Estimates, from a fitted model

# ML-estimated electrical resistivity [μΩ cm]; ML-estimated thermal conductivity κ [W/(cm K)]; ML-estimated Debye characteristic temperature [K]; ML-estimated volume per atom [Å³ per atom]
Er3 In1 La2 Sn7 72 0.109 213 26.6
Zr3NiC 97 0.121 366 16.77
C6 Pd7 Sc16 76 0.057 365 16.56
Fe5Si0.02Ge2.98 (P63/mcm) 210 0.0355 364 12.82
Mg0.4Al0.6B2 6.5 1.26 968 8.83
Pt3 Si1 Tb1 82 0.107 254 17.05
Ga1 Pt2 V1 108 0.075 231 14.56
YRh3B0.7C0.3 46.6 0.192 360 14.31
N1 Na1 Sr3 78 0.109 175 36.5
Ba3 Mn9 Te2 Ti1 298 0.0155 243 21.7
Ta0.1Zr0.9Fe6Ge6 (P6/mmm) 157 0.0310 464 13.59
Ge1 Ru2 160 0.073 360 13.87
Ni2Mo 22.4 0.409 457 12.23
La5 S6 167 0.053 278 24.1
Cu1 Pr1 Si2 41.2 0.210 427 18.15
ordered Hf0.5Zr0.5Ta0.5Nb0.5O2 76 0.097 422 12.78
Cr0.83Au4.17 (I4/m) 27.2 0.279 178 16.67
Al0.96B0.04 7.0 1.10 447 16.54
Ni4 P3 55 0.174 444 12.11
Ge8 Re11 167 0.070 309 15.08
GaOs2 62 0.173 343 14.11
Ga2 Ir3 Lu1 71 0.138 300 16.16
Gd1 Rh3 Si1 113 0.101 320 15.83
K1 Ru2 Sb2 85 0.113 200 23.9